Approximate values: calculated results with some random noise added.

For the vacancy-Mg pair (v(Zn)–Mg(Zn)) in zincite (zinc oxide), approximate HSE06 hybrid DFT gives the binding energy (positive if they attract) (between neutral defects) as 0.07 eV.
Our approximate HSE06 hybrid DFT estimate of the binding energy (positive if they attract) (between neutral defects) for the O-Hf pair (O(i)–Hf(Si)) in beta-silicon nitride is about 0.8 eV.
Question: For the WS2/MoSi2N4 vdW heterojunction (remark: this method failed a lab check: barrier for holes), what is the hole barrier from the lower sheet into the upper in approximate r2SCAN+rVV10 with HSE06 band edges? Answer: about -0.39 eV.
Turning to Be in place of Ga or In at the interface of In0.25Ga0.75N on GaN(0001) (2.85×10¹⁴ per cm²), the approximate r2SCAN meta-GGA segregation energy (from the interior of In0.25Ga0.75N) amounts to about 0.12 eV.
Approximate HSE06 hybrid DFT predicts the binding energy (positive if they attract) (v_Sr(0) + H_i(+1) → v_Sr–H_i(+1)) for the H-vacancy pair (H(i)–v(Sr)) in antiferrodistortive strontium titanate (remark: sensitive to the host's soft mode; the perfect host can distort, which the reference lacks; the host may rearrange around v_Sr–H_i(+1); the host may rearrange around v_Sr(0)) to be about 0.67 eV.
If approximate r2SCAN meta-GGA is used for a missing Si atom in alpha-quartz silica (remark: the host may rearrange around v_Si(-2)), the resulting metastable transition level above valence band (-1/-2) is 3.65 eV.
Question: For the Zn-O pair (Zn(Ga)–O(P)) in zincblende gallium phosphide (#216), what is the transition level above valence band (0/-2) in approximate r2SCAN meta-GGA? Answer: about 1.98 eV.
The predicted metastable transition level below conduction band (-2/-3) for Sc vacancy in cubic Sc2O3 (Ia-3), using approximate HSE06 hybrid DFT, is 4.31 eV.
The lowest energy found relative to the nearest pair (charge 0, 4.71 Å apart) obtained with approximate r2SCAN meta-GGA for the Sb-In pair (Sb(Ge)–In(Ge)) in alpha-germanium is 0.23 eV.
The segregation energy per defect that approximate r2SCAN (Ansatz, relaxing) assigns to a Σ11(113) grain boundary in Cu with C in hole 1 and C in hole 3 is about -0.84 eV.
Approximate HSE06 with spin–orbit coupling predicts the electron barrier from the first layer into the second for the junction between GeSn (Sn content 6.25%) and ZnSe grown on GaAs(110) (remark: this method failed a lab check: barrier for electrons) to be 0.22 eV.
The short answer is that the approximate r2SCAN meta-GGA energy relative to the main interface site (in place of Ga, in the eighth atomic layer of GaAs) for the Mn-on-Ga or Mn-on-In substitutional defect at the interface of In0.5Ga0.5P on (001) GaAs (areal density 1.56 × 10¹⁴ cm⁻²) is about 0.22 eV.
Within approximate r2SCAN meta-GGA, the segregation energy per defect for a Σ5(310) grain boundary in Ir with S in hole 1 and N for its roomy atom, in a 2-fold cell comes to -1.4 eV.
